Estimates, from a fitted model

# ML-estimated Debye temperature [K]; ML-estimated enthalpy of formation from the elements [eV atom⁻¹]; ML-estimated thermal conductivity [W/(m K)]; ML-estimated highest phonon frequency [meV]; ML-estimated thermal expansion coefficient α [10⁻⁶/K]
F<sub>7</sub>MgMnRb is 340, -3.1, 1.7, 81.8, 18
MnSi<sub>4</sub> is 730, -0.19, 11, 60.0, 10
As<sub>6</sub>Ga<sub>7</sub>Mg<sub>4</sub> is 280, -0.46, 2.8, 35.7, 15
AgBaGdTe<sub>3</sub> is 170, -1.4, 0.80, 18.7, 16
Rb3AgSn4 is 150, -0.30, 0.69, 24.4, 32
AlCNd<sub>3</sub> is 270, -0.38, 2.1, 45.3, 9
Ca<sub>0.4</sub>La<sub>0.6</sub>FeAs<sub>2</sub> (P2<sub>1</sub>) is 290, -0.8, 1.7, 34.3, 15
LaRu<sub>3</sub>Zn<sub>2</sub> is 270, -0.17, 11, 35.0, 10
Cu<sub>4</sub>DyTl is 270, -0.24, 1.9, 29.6, 16
Te<sub>1.56</sub>MoSe<sub>0.44</sub> is 210, -0.41, 13, 39.1, 10
Au<sub>2</sub>GeNi is 170, -0.05, 19, 24.8, 16
VNi2Ge is 270, -0.33, 10, 28.5, 14
NaSb<sub>2</sub>Sm (P4/nmm) is 210, -0.9, 12, 22.3, 19
Li0.276Cs0.024TaS2 is 240, -1.3, 2.5, 55.2, 14
Dy<sub>3</sub>Co<sub>3.1</sub>Al<sub>0.9</sub> is 250, -0.31, 4.7, 36.9, 12
CBr is 170, 0.10, 2.7, 166, 37
IrMg<sub>2</sub> is 310, -0.36, 54, 40.2, 13
IPt (P6<sub>3</sub>/mmc) is 130, -0.12, 22, 25.3, 21
LuS6P6 is 250, -0.61, 2.1, 72.8, 15
LuNi<sub>0.6732</sub>Ge<sub>0.0068</sub>Si<sub>3.13</sub> is 470, -0.56, 23, 51.2, 11
BiI<sub>2</sub> is 110, -0.35, 0.65, 17.5, 28
RuSn<sub>2</sub>Tb<sub>6</sub> is 220, -0.63, 2.2, 21.9, 11
PrZn<sub>2</sub> is 230, -0.39, 11, 20.6, 16
La5GePb3 is 170, -0.77, 0.72, 20.2, 14